This document contains no calculations or measurements, only machine-learned estimates of what each named method would give. Some random noise has been added.

If estimated HSE06 is used for an empty W lattice site immediately neighbouring an adsorbed Cu atom in monolayer WS2, the resulting binding energy (separated minus paired, all defects neutral) is about 3.17 eV.
The estimated r2SCAN+rVV10 number for the film-substrate work of separation (including relaxation, with the impurity remaining on the surface where it is more stable) of In(101) bonded to Sr-ended cubic perovskite-type SrVO3(001) with 8.2e14 Mn atoms per square centimetre in between (remark: this method has passed no lab check, and failed one on pairs that react) is 0.9 J/m².
The estimated HSE06 binding energy (cost of moving the two defects far apart, all species neutral) for SiGe containing Nb substituting for Ge and an extra Al atom between lattice sites as nearest neighbours is 3.3 eV.
Estimated HSE06 | a single Co atom replacing Si and Sr at a site normally held by Ge on neighbouring sites in SiGe, ordered as zinc blende (the real alloy is random) | pair binding strength (energy by which the neutral pair lies below its separate neutral constituents) | about 1.6 eV
Q: What is the estimated HSE06 incremental binding energy (separate cluster and interstitial minus the combined complex, all neutral) for a vacancy whose nearest neighbours include one As in silicon with an extra Co atom between lattice sites attached? A: 3.8 eV.
The short answer is that the estimated HSE06 defect-pair binding energy for one C atom in place of a host Ga atom paired with the F_i defect at nearest-neighbour distance in GaP (F-43m) (remark: all defects neutral) is 1.5 eV.
As for a single Sc atom replacing Si adjacent to Y at a site normally held by Si in SiGe (F-43m), the binding energy (energy released when two neutral defects form a neutral pair) with estimated HSE06 comes out at about 1.6 eV.
Q: What is the estimated r2SCAN solute segregation energy (energy with the dopant at its preferred interface site less that with it in the semiconductor) for the PdCu3/SiGe(110) heterointerface hosting substitutional Sb on the Si site (remark: an idealized interface)? A: -0.8 eV.
